Crystal & Space group & Case & Method & Remark & Result \\
\hline
monoclinic BaSi2PoAs4W & C2/c, #15 & titanium dopant on a silicon site (Ti_Si) & ML-r2SCAN with HSE06 band edges & further charges may be stable & charge-state transition level (0/-) referenced to the VBM 0.69 eV \\
monoclinic CsRb(SH)(TeH) & Pm, #6 & - & ML-r2SCAN+rVV10 & - & bulk elastic modulus 11.4 GPa \\
orthorhombic BaCaSn & Pnma, #62 & neutral calcium monovacancy (V_Ca), at the Ca-rich extreme & ML-r²SCAN & - & formation energy E_f 2.38 eV \\
amorphous Hf83Si17 oxynitride with 46% N & - & - & ML-r²SCAN & a learned potential made the glass & static dielectric constant ε0 21.1 \\
monoclinic Ca11Ga14O32 & C2, #5 & promethium dopant on a calcium site (Pm_Ca), growth conditions giving the lowest defect formation energy & ML-r2SCAN with HSE06 band edges & further charges may be stable & defect formation energy with EF halfway between the VBM and CBM -1.11 eV \\
cubic sodium selenide & Fm-3m, #225 & - & ML-r²SCAN & - & electronic dielectric constant 3.49 \\
CaMo3O(PO4)3 & P21/m & - & ML-HSE & - & electronic dielectric constant 3.38 \\
a-In–P–B–O–N (29.8 at.% In, 4.7 at.% P, 4.3 at.% B, 58.2 at.% O and 3.1 at.% N) & - & - & ML-r2SCAN+rVV10 & a learned potential made the glass & elastic modulus (E) 94 GPa \\